A fitted model's guesses for real and hypothetical materials (not first-principles results):

With ML-r²SCAN+rVV10, we obtain for tetragonal Cr5B3(112)/rhombohedral MoS2(0001) a d_min (film–substrate) of 2.1 Å.
With ML-r²SCAN+rVV10, we obtain for orthorhombic perovskite GdGaO3(001)/trigonal SrMg2N2(0001) a d_min (film–substrate) of 2.0 Å.